Machine-learning estimates for known or invented materials.

ML-r2SCAN with spin–orbit coupling gives Li3Zr2Ti6Tl9I12 [P-1] a spin-splitting coefficient α for conduction electrons of 0.0000 eV Å.
ML-r2SCAN predicts that trigonal ordered Rb0.5Na2.5As [P3m1, #156] has a crystallographic density D_x of 2.53 g/cm^3.
ML-r2SCAN predicts that La2Zn3In5 [Ibam] has a L* (CIELAB colour) of 81.6.
ML-r2SCAN+rVV10 predicts that rhombohedral SrBeAsTe [R3m, #160] has a cell volume per atom of 26.5 A^3/atom.
ML-r2SCAN+rVV10 gives LaGaTe2 [R-3m] a cell volume per atom of 33.7 A^3/atom.
ML-r2SCAN+rVV10 gives Tl(0001) on NbN(110) (rock salt structure) (remark: this method failed a lab check) a work of adhesion (capped at twice the metal surface energy) of 0.92 J/m2.
ML-r2SCAN+rVV10 predicts that monoclinic UCu2Rb2Se4 [C2/m, #12] has an estimated band gap including spin-orbit coupling of 0.31 eV.
ML-r2SCAN+rVV10 with HSE06 band edges predicts that RbLuS2(10-14) [R-3m] on top of Ga2AsP(100) [P-4m2] [zincblende (110)] has a conduction band offset (RbLuS2 relative to Ga2AsP) of 0.28 eV.
ML-r2SCAN gives monoclinic Pt2MgSrBa6O12 [P2_1/c, #14] a phonon free energy at 1000 K of -304 meV per atom.
ML-r2SCAN predicts that orthorhombic Zn7P10 [Fdd2, #43] (at 300 K) has a frequency below which phonons contribute 50% of κ_L of 31.4 cm-1.
ML-r2SCAN predicts that hexagonal Pt2Ag3ZnZr12C6 [P-6m2, #187] has an rms Fermi velocity ⟨v_F²⟩^(1/2) of 2.80 ×10⁵ m/s.
ML-r2SCAN gives orthorhombic Sn6Ba5Ge5S4 [Pmma, #51] a luminous transmittance T_lum for a 10 nm thin film of 34.2 %.
ML-r2SCAN with spin–orbit coupling gives trigonal AlGeO3 [P-31m, #162] a valence-band spin-splitting constant of 0.0000 eV Å.
ML-r2SCAN+rVV10 predicts that the ZrSi2(001)/TiAl(101) interface has a film–substrate separation of 1.97 Å.
ML-r2SCAN gives tetragonal Pd9Sn3Ag25AlSr2 [P4mm, #99] a L* (CIELAB colour) of 83.8.
ML-r2SCAN gives tetragonal Ti4Si9Ni15 [I4/m, #87] a solar absorptance at zero transmittance of 43.9 %.